Values estimated by a neural network (not simulated directly):

Pa2OF8 (space group C2/m)
functional: ML-HSE06 hybrid DFT
high-frequency dielectric constant ε∞: 2.70

V3F (space group P4/mmm)
functional: ML-r2SCAN meta-GGA
free-carrier plasma frequency: 4.33 eV

ScCu2Al4 (space group I4/mmm)
functional: ML-r2SCAN meta-GGA
predicted bandgap: 0.00 eV

AlAs/Ga0.75In0.25As heterojunction, (001) orientation, at the in-plane lattice constant of GaAs
functional: ML-HSE06+SOC
remark: this method failed a lab check
conduction band offset ΔEc (positive if lower in AlAs): -0.34 eV

SrAg7Au8F32 (space group I422)
functional: ML-PBE0
predicted bandgap: 0.16 eV

Rb2TeSe3 (space group P213), vacant selenium site, growth conditions giving the lowest defect formation energy
functional: ML-r2SCAN with HSE06 band edges
remark: further charges may be stable
formation energy (EF = Eg/2): 0.89 eV

Sc5La4S (space group I4/m)
functional: ML-r2SCAN+rVV10
G-modulus: 24.5 GPa

amorphous zirconium-tantalum-aluminum (60 at.% Zr, 32 at.% Ta and 8 at.% Al)
functional: ML-r2SCAN meta-GGA
remark: a learned potential made the glass
formation energy: 0.10 eV/atom

Al0.3125Ga0.6875As0.875P0.125/GaAs on InP(001)
functional: ML-HSE06+SOC
remark: this method failed a lab check
valence band offset ΔEv (positive if lower in GaAs): -0.19 eV

Nb2O4(CO3) (space group P-1), (10-1) surface plane, from the bulk band edges
functional: ML-HSE06 hybrid DFT
ionisation energy: 9.18 eV

largely disordered LaSr gate on a-ZrO2, with 7 interfacial O atoms per nm²
functional: ML-r2SCAN meta-GGA
remark: a learned potential made the glass; this method failed a lab check
effective metal work function: 3.48 eV

Ba2YSi3O8 (space group P4/mmm)
functional: ML-r2SCAN+U
bulk elastic modulus: 110 GPa